To the reader: each result here is what a machine-learned model estimates the named functional would give, not a calculation or measurement. Some random noise has been added.

Going by ML-estimated r2SCAN+rVV10, the relaxed work of separation (impurity left on the energetically preferred surface) for a layer of Mo (110) on a substrate of Pd-ended PdCoO2 (0001) (delafossite structure) with 4.4e14 zirconium atoms per square centimetre sandwiched between them (remark: this method has passed no lab check, and failed one on pairs that react) should be 2.8 J/m^2.
The value we adopt for the ML-estimated r²SCAN work of separation after relaxation of an overlayer of Cu (111) on NiGe (111) (MnP structure) with 6.1 fluorine atoms per square nanometre at the buried interface (remark: not checked against measurements) is 0.75 J/m^2.
With the ML-estimated HSE06 functional, the cluster binding energy (isolated neutral vacancy and dopants minus the neutral cluster) for the Se3TeV complex in Si works out to 11.0 eV.
Entry for the Co (0001)/SiO2 (101) (α-cristobalite structure) junction incorporating aluminum at a dose of 4.9e14 cm^-2 (remark: this method failed a lab check: a work of adhesion's change between two substrates): ML-estimated r2SCAN+rVV10 interfacial work of separation (both surfaces relaxed, impurity retained by the one that binds it more strongly) = 0.82 J/m^2.
System: aluminum on the Si sublattice at the HfH2 (relaxed from COD 2310961)/Si (001) interface (remark: an idealized interface); functional: ML-estimated r²SCAN; dopant segregation energy (best interface site relative to the semiconductor interior, negative if the interface is preferred): -1.5 eV.
With the ML-estimated HSE06 functional, the E_b (neutral pair from neutral constituents, positive = bound) for interstitial Ru next to interstitial Ru in diamond-cubic Ge (Fd-3m) works out to about 1.29 eV.
The pairing energy (positive if bound) for neutral defects for the Pt–N complex (Pt_i–N_Si) in zinc-blende SiGe (F-43m, ordered alloy structure), according to ML-estimated HSE06, is 1.06 eV.
The ML-estimated r²SCAN data give the impurity-modified work of separation for the Zn (0001)/W-ended WC (0001) (tungsten carbide structure) interface with magnesium impurities at 5.9e14 cm⁻² (remark: not checked against measurements) as 2.7 J/m^2.
Evaluating the total vacancy-dopant binding energy for the vacancy-centred InSb3V cluster in Ge (remark: all defects neutral) with ML-estimated HSE06 gives 5.38 eV.
The table lists the ML-estimated HSE06 complex binding energy (isolated defects minus complex) for neutral pair from neutral constituents for the cobalt–chlorine complex (Co_{Ge}–Cl_{i}) in diamond-cubic germanium as about 0.9 eV.
For a film of TiN (001) on Nb2O5 (111) (B-type pentoxide structure) with 5.0 atoms of sulfur per square nanometre at the interface (remark: this method failed a lab check: a work of adhesion's change between two substrates), the relaxed work of separation (impurity left on the energetically preferred surface) expected from ML-estimated r2SCAN+rVV10 is about 0.66 J/m^2.
Note that the ML-estimated r²SCAN segregation energy (energy change on moving the dopant from inside the semiconductor to its most stable interface site) for the nickel interstitial at the boundary between Si (001) and a film of alpha-FeSi2 (tetragonal) (remark: an idealized interface) is -1.3 eV.
Entry for a Sc interstitial defect complexed with a Ti interstitial defect in 4H-SiC (P63mc, hexagonal): ML-estimated HSE06 binding energy (energy released on pairing) for neutral defects = 1.5 eV.
Density functional theory with ML-estimated HSE06 puts the binding energy of the complex for neutral defects (energy cost of separating the pair) for the hydrogen-sodium pair (H_O–Na_i) in rutile TiO2 at 1.9 eV.
Applied to a Nb atom occupying a Ga lattice site paired with the H interstitial in GaSb-I, ML-estimated HSE06 gives the Eb for neutral pair from neutral constituents (positive means attraction) as about 1.7 eV.
In the case of boron at a site normally held by Si placed at the Li-on-Si (001) interface (remark: an idealized interface), the interfacial segregation energy from ML-estimated r²SCAN is -0.7 eV.
